Surrogate-model predictions

formula	case	functional	migration barrier [eV]
ordered zincblende In0.5Ga0.5As	migration of the selenium interstitial, q=+2	surrogate r²SCAN	0.88